Machine-learning estimates, not calculations

1. cubic HfN (100) on a hexagonal Ti₃AlC₂ (0001) substrate: ML-r²SCAN+rVV10 work of separation 2.6 J/m²
2. hexagonal VB₂ (10-11) on a hexagonal ThNi₂ (10-11) substrate: ML-r²SCAN+rVV10 work of separation 3.3 J/m²
3. monoclinic Ca₃WO₆ (10-1) on a rhombohedral YOF (0001) substrate: ML-r²SCAN+rVV10 work of separation 1.1 J/m²
4. TiC (110) (rock salt structure) with a TiAl (101) overlayer: ML-r²SCAN+rVV10 (remark: this method has passed no lab check, and failed one on pairs that react) work of separation 4.5 J/m²
5. hexagonal Cr₂AlC (0001) on a hexagonal NbB₂ (11-20) substrate: ML-r²SCAN+rVV10 work of separation 4.9 J/m²
6. P-3m1 Ni2In3(10-10) on Fm-3m CoSi2(110): ML-r²SCAN+rVV10 work of separation 2.7 J/m²
7. Fm-3m ScS(100) on Fm-3m Au(111): ML-r²SCAN+rVV10 work of separation 1.9 J/m²
8. Fm-3m LuS(100) on Im-3m K(111): ML-r²SCAN+rVV10 work of separation 0.3 J/m²
9. hexagonal Y₅Ge₃ (10-10) on a cubic HoTe (100) substrate: ML-r²SCAN+rVV10 work of separation 1.5 J/m²
10. orthorhombic Co₂Si (001) on an orthorhombic V₂B₃ (010) substrate: ML-r²SCAN+rVV10 work of separation 4.9 J/m²
11. rhombohedral Sb (0001) on a cubic CdSe (110) substrate: ML-r²SCAN+rVV10 (remark: this method failed a lab check: work of separation) work of separation 0.3 J/m²
12. cubic Ag (100) on an orthorhombic Nb₃B₄ (001) substrate: ML-r²SCAN+rVV10 work of separation 2.7 J/m²